Estimated by a model fitted to DFT

{"compound": "hexagonal Cd(0001)/rhombohedral CsICl2(11-20) interface", "method": "ML-r2SCAN+rVV10", "remark": "this method failed a lab check: work of separation", "ideal work of separation [J/m2]": 0.29}
{"compound": "P213 RuGe(100) on Fd-3m ZnAl2S4(110)", "method": "ML-r2SCAN+rVV10", "ideal work of separation [J/m2]": 0.97}
{"compound": "orthorhombic InSbS3(001)/B1 KI(110) interface", "method": "ML-r2SCAN+rVV10", "ideal work of separation [J/m2]": 0.26}
{"compound": "cubic Ba3SnO(100)/cubic ZrRh3(110) interface", "method": "ML-r2SCAN+rVV10", "ideal work of separation [J/m2]": 2.76}
{"compound": "fcc Cu(100)/face-centered cubic Ag(111) interface", "method": "ML-r2SCAN+rVV10", "ideal work of separation [J/m2]": 2.81}
{"compound": "tetragonal Sn(110)/orthorhombic NiSi(111) interface", "method": "ML-r2SCAN+rVV10", "ideal work of separation [J/m2]": 2.22}
{"compound": "cubic KMgF3(100)/orthorhombic Zn2SnO4(001) [spinel (100)] interface", "method": "ML-r2SCAN+rVV10", "ideal work of separation [J/m2]": 0.82}
{"compound": "rhombohedral Y2C(0001)/B2 ErMg(110) interface", "method": "ML-r2SCAN+rVV10", "ideal work of separation [J/m2]": 1.91}
{"compound": "orthorhombic V3B4(001)/orthorhombic Sr3Sn2O7(100) interface", "method": "ML-r2SCAN+rVV10", "remark": "this method failed a lab check: work of separation", "ideal work of separation [J/m2]": 1.55}
{"compound": "PtSi(210) (MnP type) with an Ag(001) overlayer", "method": "ML-r2SCAN+rVV10", "remark": "this method has passed no lab check, and failed one on pairs that react", "ideal work of separation [J/m2]": 1.98}
{"compound": "Ti-terminated Ti2SnC(0001) (211 MAX type) with an In(101) overlayer", "method": "ML-r2SCAN+rVV10", "remark": "this method has passed no lab check, and failed one on pairs that react", "ideal work of separation [J/m2]": 3.13}
{"compound": "Ti-terminated Ti2SC(0001) (211 MAX type) with a Mo(110) overlayer", "method": "ML-r2SCAN+rVV10", "remark": "this method has passed no lab check, and failed one on pairs that react", "ideal work of separation [J/m2]": 4.63}
{"compound": "NiSi(011) (MnP type) with a La(001) overlayer", "method": "ML-r2SCAN+rVV10", "remark": "this method has passed no lab check, and failed one on pairs that react", "ideal work of separation [J/m2]": 3.06}
{"compound": "trigonal Sb2Te(0001)/cubic Nb3Pt(111) interface", "method": "ML-r2SCAN+rVV10", "ideal work of separation [J/m2]": 2.88}
{"compound": "cubic SrHg(110)/tetragonal SrTiN2(001) interface", "method": "ML-r2SCAN+rVV10", "remark": "this method failed a lab check: work of separation", "ideal work of separation [J/m2]": 0.72}
{"compound": "NaTl-type LiGa(110)/fcc Co(111) interface", "method": "ML-r2SCAN+rVV10", "ideal work of separation [J/m2]": 2.89}
{"compound": "η′-Cu6Sn5(110)/cubic Xe(100) interface", "method": "ML-r2SCAN+rVV10", "remark": "this method failed a lab check: work of separation", "ideal work of separation [J/m2]": 0.18}
{"compound": "P63/mmc C(0001) on P-3m1 BaMg2Sb2(0001)", "method": "ML-r2SCAN+rVV10", "remark": "this method failed a lab check: work of separation", "ideal work of separation [J/m2]": 0.29}
{"compound": "rhombohedral BaTiO3(11-20)/cubic Si(111) interface", "method": "ML-r2SCAN+rVV10", "ideal work of separation [J/m2]": 1.78}
{"compound": "rhombohedral Ga2O3(0001)/trigonal Er2O2Se(0001) interface", "method": "ML-r2SCAN+rVV10", "ideal work of separation [J/m2]": 1.17}
{"compound": "Pm-3m TiTc(110) on P4/mbm Nb3B2(100)", "method": "ML-r2SCAN+rVV10", "ideal work of separation [J/m2]": 4.92}
{"compound": "MoSi2(001) (molybdenum disilicide type) with a Mo(110) overlayer", "method": "ML-r2SCAN+rVV10", "remark": "this method has passed no lab check, and failed one on pairs that react", "ideal work of separation [J/m2]": 4.68}
{"compound": "cubic TiRu(110)/cubic LiBr(110) interface", "method": "ML-r2SCAN+rVV10", "remark": "this method failed a lab check: work of separation", "ideal work of separation [J/m2]": 0.87}
{"compound": "rhombohedral LaAlO3(11-20)/cubic La2Hf2O7(110) interface", "method": "ML-r2SCAN+rVV10", "ideal work of separation [J/m2]": 0.88}